Estimates from a network trained on simulations for possibly hypothetical materials (not simulated directly)

[ML-r2SCAN] HfO2/Lu3Ir interface (remark: a learned potential made the glass; this method failed a lab check): effective work function = 3.3 eV
[ML-r2SCAN] SiO2/Ta3Rh interface (remark: a learned potential made the glass; this method failed a lab check): effective work function = 4.1 eV
[ML-r2SCAN] HfSiO4/Zr3Mg interface (remark: a learned potential made the glass; this method failed a lab check): effective work function = 3.7 eV
[ML-r2SCAN] IrCu on amorphous ZrO2 (remark: a learned potential made the glass; this method failed a lab check): effective work function = 4.4 eV
[ML-r2SCAN] Al2O3/crystalline Hf3ScN4 interface, with 2 O/nm² at the interface (remark: a learned potential made the glass; this method failed a lab check): effective work function = 3.6 eV
[ML-r2SCAN] HfO2/Ti3In interface (remark: a learned potential made the glass; this method failed a lab check): effective work function = 3.6 eV
[ML-r2SCAN] ZrO2/Hf3Bi interface (remark: a learned potential made the glass; this method failed a lab check): effective work function = 3.6 eV
[ML-r2SCAN] crystalline ScTiC2 on amorphous HfO2 with 4.5 O/nm² between them (remark: a learned potential made the glass; this method failed a lab check): effective work function = 3.6 eV
[ML-r2SCAN] Al2O3/crystalline YTa interface (remark: a learned potential made the glass; this method failed a lab check): effective work function = 3.4 eV
[ML-r2SCAN] crystalline MoVN2 on amorphous HfO2 (remark: a learned potential made the glass; this method failed a lab check): effective work function = 4.0 eV
[ML-r2SCAN] Al2O3/NSn interface (remark: a learned potential made the glass; this method failed a lab check): effective work function = 4.1 eV
[ML-r2SCAN] HfSiO4/crystalline Ta3V interface (remark: a learned potential made the glass; this method failed a lab check): effective work function = 4.1 eV